Surrogate-model predictions

| compound | functional | work of separation W_sep [J/m2] |
|---|---|---|
| fcc Al (110) covered by fcc Co (100) | ML-r2SCAN+rVV10 | 3.9 |